1. Ba<sub>2</sub>IrGe (space group P2<sub>1</sub>/m): ML-DFT (r2SCAN) plasma frequency 2.61 eV
2. CsNaAgAlO<sub>3</sub> (space group Cc): ML-PBE0 enthalpy of formation -1.79 eV atom⁻¹
3. TiNi<sub>2</sub>Pt<sub>8</sub>(11-2) (space group C2/m): ML-RPBE energy of adsorption of CH<sub>3</sub> (GGA-RPBE) 0.60 eV
4. Y16V15C9N14 (space group Immm): ML-r²SCAN+rVV10 plasma frequency 2.00 eV
5. ZnF<sub>3</sub>(01-12) (space group R-3): ML-r²SCAN+U ionization energy 9.32 eV
6. NbV<sub>3</sub>Ga<sub>2</sub>B<sub>2</sub>Mo<sub>4</sub> (space group Amm2): ML-DFT (r2SCAN) K<sub>0</sub> 231 GPa
7. Si0.3125Ge0.6875/Si0.71875Ge0.25Sn0.03125 on Si(001): ML-HSE06+SOC (remark: this method failed a lab check) band offset VBM(first layer) − VBM(second layer) 0.34 eV
8. As (space group R-3m), single tin impurity atom: ML-r²SCAN+rVV10 heat of solution with respect to the pure elemental solute 0.26 eV